Learned estimates of DFT results for known or invented materials (not calculations)

1. Au alloyed with Tc (T = 600 K): ML-r2SCAN ΔG_seg at grain boundaries -0.10 eV